Surrogate-model predictions (not first-principles results).

With ML-r²SCAN with HSE06 band edges, we obtain for the VAu2–CdTe(001) interface (remark: this method failed a lab check) an electron barrier of 0.44 eV.
With ML-r²SCAN with HSE06 band edges, we obtain for TiCu2Al on α-Ga2O3(0001) (remark: this method failed a lab check) an electron barrier of 0.16 eV.